Approximate values from a learned model for possibly hypothetical materials

Crystal & Space group & Case & Functional & Result \\
\hline
ZnTeO$_{4}$ & P2/c & oxygen vacancy diffusion, ion charge: -2, path: the easiest & ML-r2SCAN on a learned potential's paths & migration barrier 0.98 eV \\
PrCrCd & P-62m & - & ML-r2SCAN meta-GGA & resistivity ρ at 300 K 100 μΩ cm \\